Within ML-r2SCAN with hybrid band edges, amorphous Zr0.8Hf0.2O1.22N0.52 on 3C-SiC (remark: a learned potential made the glass; this method failed a lab check) is found to have an electron barrier of 1.32 eV.
Within ML-r2SCAN with hybrid band edges, amorphous Pt1O1.71N0.19 on SiGe (remark: a learned potential made the glass; this method failed a lab check) is found to have an electron barrier of 0.86 eV.
Within ML-r2SCAN with hybrid band edges, amorphous Ge0.6Ba0.4O1.6/GaN (remark: a learned potential made the glass; this method failed a lab check) is found to have an electron barrier of 1.29 eV.
amorphous Nd2Zn2O5/GaAs was studied in ML-r2SCAN with hybrid band edges (remark: a learned potential made the glass; this method failed a lab check; 4f levels left out), where its electron barrier equals 0.87 eV.
amorphous Zn0.9Zr0.1O1.1/MoS2 monolayer was studied in ML-r2SCAN with hybrid band edges (remark: a learned potential made the glass; this method failed a lab check), where its electron barrier equals 0.78 eV.
Within ML-r2SCAN with hybrid band edges, amorphous Ti0.8Ge0.2O2 on GaN (remark: a learned potential made the glass; this method failed a lab check) is found to have an electron barrier of 0.91 eV.
Within ML-r2SCAN with hybrid band edges, amorphous Si2Ta2O9/WSe2 monolayer (remark: a learned potential made the glass; this method failed a lab check) is found to have an electron barrier of 0.55 eV.
amorphous Zr0.8Ta0.2O2.1/GaAs was studied in ML-r2SCAN with hybrid band edges (remark: a learned potential made the glass; this method failed a lab check), where its electron barrier equals 1.44 eV.
amorphous Be0.8Sr0.2O1.37N0.15/4H-SiC was studied in ML-r2SCAN with hybrid band edges (remark: a learned potential made the glass; this method failed a lab check), where its electron barrier equals 1.15 eV.
amorphous Al0.9Nd0.1O0.91N0.39/WS2 monolayer was studied in ML-r2SCAN with hybrid band edges (remark: a learned potential made the glass; this method failed a lab check; 4f levels left out), where its electron barrier equals 1.93 eV.
Within ML-r2SCAN with hybrid band edges, amorphous Hf0.8Sc0.2O1.38N0.35/4H-SiC (remark: a learned potential made the glass; this method failed a lab check) is found to have an electron barrier of 0.33 eV.
Within ML-r2SCAN with hybrid band edges, amorphous Ti0.6Sc0.4O1.31N0.33/GaN (remark: a learned potential made the glass; this method failed a lab check) is found to have an electron barrier of 0.49 eV.
Within ML-r2SCAN with hybrid band edges, amorphous SiTiO4/WSe2 monolayer (remark: a learned potential made the glass; this method failed a lab check) is found to have an electron barrier of 0.30 eV.
amorphous NPrO4 on 4H-SiC was studied in ML-r2SCAN with hybrid band edges (remark: a learned potential made the glass; this method failed a lab check; 4f levels left out), where its electron barrier equals 0.58 eV.
Within ML-r2SCAN with hybrid band edges, amorphous Pr0.6Hf0.4O1.7/GaN (remark: a learned potential made the glass; this method failed a lab check; 4f levels left out) is found to have an electron barrier of 1.71 eV.
amorphous Ga2Hf2O7 on In2AsP was studied in ML-r2SCAN with hybrid band edges (remark: a learned potential made the glass; this method failed a lab check), where its electron barrier equals 2.21 eV.